Estimated by a model fitted to DFT

We ran ML-predicted HSE06 on Mg on Zr's site next to W on Zr's site in monoclinic ZrO2 [P21/c] (remark: shallow levels aren't counted) and found that its 0/-1 ionization level above the VBM is 3.4 eV. When palladium replacing a silicon atom next to a Fe_i interstitial in diamond cubic Si [Fd-3m] is calculated with estimated HSE06 (remark: shallow levels aren't counted), the transition level above valence band (0/-1) is 0.95 eV. We ran estimated HSE06 on Fe in place of one Sn atom next to Re in place of one Sn atom in rutile SnO2 (remark: shallow levels aren't counted) and found that its ε(+3/+2) referenced to the valence band edge is 1.75 eV. We ran ML-predicted HSE06 on a B_Si substitution next to S on the Si site in 3C-SiC [F-43m] (remark: shallow levels aren't counted) and found that its transition level above valence band (+1/0) is 2.12 eV.